| crystal | space group | method | estimated band gap [eV] |
|---|---|---|---|
| BaPd4SnCo2 | P4/mmm, no. 123 | ML-HSE | 0.00 |